1. SrGe2O5(0 8 1) slab in Pbam: ML-r2SCAN meta-GGA specific surface energy 0.99 J/m2
2. Y2Pd4Zn3 in Cmce, (110) surface: ML-r2SCAN meta-GGA specific surface energy 1.35 J/m2
3. TlSc(SO4)2 in P-3m1, (01-12) surface: ML-r2SCAN meta-GGA specific surface energy 0.37 J/m2
4. osmium disulfide (OsS2) in Pnnm, (0 1 0)-oriented surface: ML-r2SCAN meta-GGA specific surface energy 1.52 J/m2
5. ordered Na0.5Li2.5Sn2(11-20) slab in R3m: ML-r2SCAN meta-GGA specific surface energy 0.49 J/m2
6. CoV4S8(1 0 0) slab in F-43m: ML-r2SCAN meta-GGA specific surface energy 0.36 J/m2
7. Zn3In2(01-12) slab in P-3m1: ML-r2SCAN meta-GGA specific surface energy 0.48 J/m2
8. Dy3Cu3O8 in P21, (10-1) surface: ML-r2SCAN meta-GGA specific surface energy 1.14 J/m2
9. Rb3Hf6Zr15Sc6N25(0 1 3) slab in Amm2: ML-r2SCAN+rVV10 specific surface energy 1.55 J/m2
10. KSnAs(11-21) slab in P6_3mc: ML-r2SCAN meta-GGA specific surface energy 0.47 J/m2
11. Mn7B3 in P63mc, (21-30) surface: ML-r2SCAN meta-GGA specific surface energy 2.36 J/m2
12. TlAgTe2(0 0 1) slab in P4/nmm: ML-r2SCAN+rVV10 specific surface energy 0.27 J/m2
13. NiAuIn2(2 1 0) slab in Fm-3m: ML-DFT (PBEsol) specific surface energy 0.79 J/m2
14. Sr2PI(0001) slab in R-3m: ML-r2SCAN+rVV10 specific surface energy 0.44 J/m2
15. CaMg5Au6(10-10) slab in P6_3/m: ML-r2SCAN meta-GGA specific surface energy 0.86 J/m2
16. ScHf4O5(10-17) slab in R-3m: ML-r2SCAN meta-GGA specific surface energy 1.43 J/m2